Estimates, from a fitted model

For each compound: ML-estimated static dielectric constant; ML-estimated bulk modulus K [GPa]; ML-estimated band gap [eV]; ML-estimated thermal conductivity [W/(m K)]
RhBr3 (C2/m): 6.4, 23.2, 1.55, 2.0
RbAlSe2 (I-42d): 7.9, 23.1, 3.73, 1.3
Rb<sub>0.95</sub>Eu<sub>0.05</sub>B<sub>5.67</sub>: 9.1, 125, 1.72, 21
Hf<sub>0.8</sub>Zr<sub>0.2</sub>SiO<sub>4</sub>: 11.1, 241, 7.19, 10
Co<sub>0.7</sub>V<sub>2.3</sub>O<sub>4</sub>: 15.2, 182, 1.07, 5.7
Sr<sub>2</sub>NdAsW<sub>2</sub>O<sub>12</sub>: 13.4, 104, 4.09, 1.9
PbTi<sub>2</sub>BaN<sub>2</sub>O<sub>12</sub>: 20.9, 58, 2.77, 1.4
BiSrTe<sub>3</sub>: 52, 33.4, 0.32, 0.67
CoGa<sub>2</sub>MnO<sub>6</sub>: 14.1, 179, 1.69, 3.8
Sr5Ta2.2Nb1.8O15: 34.6, 126, 4.08, 1.5
Ru<sub>2</sub>Sm<sub>2</sub>S<sub>7</sub>: 17.9, 104, 0.92, 2.7
RbSbC<sub>2</sub>O<sub>6</sub>: 8.0, 28.1, 4.46, 1.1
FeBi2S4: 36.3, 40.0, 0.65, 1.1
AgBS<sub>3</sub>Sr: 11.2, 43.1, 2.80, 0.9
AlNb<sub>3</sub>Ca<sub>3</sub>O<sub>12</sub> (R-3, rhombohedral): 23.1, 128, 4.24, 1.5
Rh<sub>3</sub>DyCa<sub>4</sub>O<sub>10</sub>: 14.7, 152, 1.88, 2.5
YFe0.3Cr0.7O3: 20.3, 189, 2.03, 3.5
Cs2Se4O9: 10.3, 19.5, 4.17, 1.1
VMgNaO<sub>4</sub>: 8.0, 83, 3.49, 3.5
BaTi<sub>2</sub>H<sub>2</sub>PbO<sub>7</sub>: 52, 69, 3.26, 1.1
ZnMgSi<sub>2</sub>S<sub>6</sub>: 9.0, 49.0, 3.82, 1.7
NiTi2O5: 20.3, 179, 2.35, 3.9
BiAlSO<sub>6</sub>: 22.3, 96, 4.33, 2.6
Ba2Ca0.95Zn0.05WO6: 22.5, 125, 3.63, 2.5
Ca3ZnO4: 12.9, 122, 5.10, 5.6
Ge<sub>2</sub>Ga<sub>2</sub>S<sub>7</sub>: 8.1, 28.5, 3.02, 2.4
In<sub>2</sub>SiO<sub>5</sub>: 10.0, 131, 4.55, 6.0
Sc<sub>0.04</sub>Yb<sub>0.96</sub>F<sub>3</sub>: 10.6, 88, 5.10, 2.3
Sn2SeN2: 20.8, 106, 1.17, 9
Ba<sub>2</sub>Mg<sub>0.94</sub>Zn<sub>0.06</sub>WO<sub>6</sub>: 18.5, 136, 3.62, 3.7
Al<sub>0.91</sub>B<sub>0.09</sub>N: 9.7, 216, 5.86, 15
V<sub>2</sub>SO<sub>6</sub> (P4<sub>2</sub>/mnm, tetragonal): 13.2, 56, 1.39, 3.4